Surrogate-model predictions

crystal  case  method  migration barrier [eV]
tetragonal ZrO2  Mg_Zr–V_Zr pair, q = -6  surrogate r2SCAN  2.63